Estimated by a model fitted to DFT

Calculations on Co_int in charge state +3 in zinc-blende ZnS with estimated r2SCAN yield a migration barrier of 1.14 eV.